According to ML-r²SCAN, MnFe2Sb3Pt5F2 (C2) has a worst-axis resistivity scaling figure of merit ρ0 × λ of 72 ×10⁻¹⁶ Ω m².

According to ML-r2SCAN+rVV10, V2CdSe12F3 (F-43m, No. 216) has a cell volume per atom of 23.3 Å^3/atom.

According to ML-r2SCAN shifted to the HSE06 gap, Cs2PuF6 (P-3m1, No. 164) has an Abbe number of 81.

At the ML-r2SCAN+U level, Lu2AcCrO6 (P2_1/c, No. 14) shows a maximum local magnetic moment of 2.43 μB.

According to ML-r²SCAN, MgBeP2 (C2/c) has an electron Fröhlich coupling constant of 0.369.

According to ML-r²SCAN, GaH8C10N3 (P3m1, No. 156) has a cell volume per atom of 11.5 Å^3/atom.

According to ML-r2SCAN+rVV10, Te2S (Cm, No. 8) has a magnetization M of 0.000 μB per atom.

At the ML-r²SCAN level, Li2NiH2 (I4/mmm, No. 139) shows a R at λ = 650 nm of 49.0 %.